Estimated by a model fitted to DFT

With ML-estimated r²SCAN+rVV10, we obtain for Ti2O (0001) (P-3m1) grown on Tm (0001) (P63/mmc) a W_sep of 3.6 J/m2.
Calculations on HfN (100) (Fm-3m) grown on SnF4 (001) (I4/mmm) with ML-estimated r²SCAN+rVV10 (remark: this method failed a lab check: work of separation) yield a W_sep of 2.33 J/m2.
With ML-estimated r²SCAN+rVV10, we obtain for Sb (01-15) (R-3m) grown on Ru (0001) (P63/mmc) a W_sep of 2.44 J/m2.
With ML-estimated r²SCAN+rVV10, we obtain for Bi (0001) (R-3m) grown on CaAg (001) (Cmcm) a W_sep of 1.14 J/m2.
Calculations on MoB (001) (I41/amd) grown on MgI2 (01-11) (P-3m1) with ML-estimated r²SCAN+rVV10 (remark: this method failed a lab check: work of separation) yield a W_sep of 0.52 J/m2.
Calculations on CuAu3 (111) (Pm-3m) grown on Ti3Ge (101) (I-4) with ML-estimated r²SCAN+rVV10 yield a W_sep of 3.38 J/m2.
Calculations on I4/mmm In(101) on P42/mnm SnO2(101) with ML-estimated r²SCAN+rVV10 (remark: this method failed a lab check: work of separation) yield a W_sep of 1.28 J/m2.
With ML-estimated r²SCAN+rVV10, we obtain for Cmc21 Si2N2O(100) on P63/mmc BaNiO3(10-10) a W_sep of 2.06 J/m2.